Approximate values: calculated results with some random noise added.

Note that the approximate HSE site energy inside GaAs with respect to that inside Ge for interfacial O_i in GaAs/Ge(001) (1.55×10¹⁴ per cm²) (remark: a nearly equal site gives another shift) is about 0.45 eV.
For the As-on-N substitutional defect at the interface of Al0.25Ga0.75N on (0001)-oriented GaN (2.85×10¹⁴ per cm²), we find the approximate HSE energy of partitioning from GaN into Al0.25Ga0.75N to be 0.3 eV.
The site energy inside Si0.5Ge0.5 with respect to that inside Si for P in place of Ge or Si at the interface of Si0.5Ge0.5 on Si(001) (1.69×10¹⁴ per cm²) (remark: the alloy is an ordered stand-in), according to approximate HSE, is 0.18 eV.
If approximate r²SCAN is used for Cd incorporated on Ga or In sites at the In0.5Ga0.5As/InP(001) heterojunction interface (1.43×10¹⁴ per cm²), the resulting energy of partitioning from InP into In0.5Ga0.5As is about -0.26 eV.
The table lists the approximate r²SCAN energy of partitioning from GaAs into Al0.25Ga0.75As for the Te-on-As substitutional defect at the interface of Al0.25Ga0.75As on (001)-oriented GaAs (1.56×10¹⁴ per cm²) as 0.0 eV.
For B incorporated on Ga or In sites at the In0.25Ga0.75N/GaN(0001) heterojunction interface (2.85×10¹⁴ per cm²), we find the approximate HSE energy of partitioning from GaN into In0.25Ga0.75N to be -0.60 eV.
Entry for interfacial Li_i in Si0.5Ge0.5/Si(111) (1.95×10¹⁴ per cm²) (remark: the alloy is an ordered stand-in): approximate r²SCAN site energy inside Si0.5Ge0.5 with respect to that inside Si = about 0.12 eV.
The entry for Be incorporated on Al or Ga sites at the Al0.25Ga0.75N/GaN(0001) heterojunction interface (2.85×10¹⁴ per cm²) records the approximate HSE energy of partitioning from GaN into Al0.25Ga0.75N as about -0.02 eV.
The approximate r²SCAN functional places the energy of partitioning from GaAs into In0.25Ga0.75As for the S-on-As substitutional defect at the interface of In0.25Ga0.75As on (001)-oriented GaAs (1.56×10¹⁴ per cm²) at -0.30 eV.
Result for H as an interstitial at the interface of Ge on Si(110) (1.59×10¹⁴ per cm²), approximate r²SCAN level, partition energy ΔE_part (in Ge relative to in Si): -0.1 eV.
Going by approximate HSE, the site energy inside Si0.75Ge0.25 with respect to that inside Si for substitutional Tl on Ge or Si sites at the Si0.75Ge0.25/Si(001) interface (1.69×10¹⁴ per cm²) (remark: the alloy is an ordered stand-in) should be -0.19 eV.
According to approximate r²SCAN, the site energy inside Si0.5Ge0.5 with respect to that inside Ge for interfacial Cu_i in Si0.5Ge0.5/Ge(001) (1.55×10¹⁴ per cm²) (remark: another sort of site lies lower; the alloy is an ordered stand-in) equals -0.54 eV.
Within approximate r²SCAN, the site energy inside Si0.75Ge0.25 with respect to that inside Si for substitutional Sn on Ge or Si sites at the Si0.75Ge0.25/Si(110) interface (1.19×10¹⁴ per cm²) (remark: the alloy is an ordered stand-in) comes to 0.06 eV.
In the approximate r²SCAN description of Te in place of Ge or Si at the interface of Ge on Si(001) (1.69×10¹⁴ per cm²), the partition energy ΔE_part (in Ge relative to in Si) is 0.12 eV.
Note on substitutional Sb on Ge or Si sites at the Si0.5Ge0.5/Si(001) interface (1.69×10¹⁴ per cm²) (remark: the alloy is an ordered stand-in): site energy inside Si0.5Ge0.5 with respect to that inside Si with approximate r²SCAN is about 0.06 eV.
The energy of partitioning from GaAs into In0.25Ga0.75As for Be in place of Ga or In at the interface of In0.25Ga0.75As on GaAs(001) (1.56×10¹⁴ per cm²), according to approximate r²SCAN, is 0.05 eV.
